Estimates, from a fitted model

For each compound: ML-estimated band gap [eV]; ML-estimated Debye temperature Θ_D [K]; ML-estimated heat conductivity [W m⁻¹ K⁻¹]; ML-estimated static dielectric constant
Sn₀.₉₄Si₀.₀₆O₂ | 3.92, 560, 44, 12.9
cubic CdNaP (F4̄3m, #216) | 1.07, 295, 2.8, 16.6
FeO₀.₀₂S₁.₉₈ | 1.13, 629, 12, 18.1
ScZr₂I₂N₃ | 1.96, 283, 4.9, 18.9
Fe₂GdClO₄ | 1.81, 370, 4.3, 15.6
Ba₀.₉₅Be₀.₀₅Cu₂GeS₄ | 2.55, 308, 0.9, 10.2
monoclinic TaNiSr₂O₆ (P2₁/c, #14) | 2.31, 427, 3.4, 20.2
Al0.25In0.75Sb | 0.63, 222, 5.3, 15.3